Calculated results with some random noise added

Crystal & Symmetry & System & Functional & Remark & Result \\
\hline
monoclinic HfO2 & P21/c & Sn_Hf-H_i pair & approximate HSE06 & - & binding energy associated with Sn_Hf(0) + H_i(-1) → Sn_Hf–H_i(-1) 0.04 eV \\
θ-Al2O3 & - & Ga_Al-Ga_Al pair & approximate HSE06 & some electrons of Ga_Al–Ga_Al(-2) may be the host's own; the host may rearrange around Ga_Al–Ga_Al(-2) & transition level below conduction band (0/-2) -0.27 eV \\
alpha-GaN & - & B on Ga's site next to Li on Ga's site & approximate HSE06 & the host may rearrange around B_Ga–Li_Ga(+1) & energy gain upon B_Ga(0) + Li_Ga(+1) → B_Ga–Li_Ga(+1) 0.86 eV \\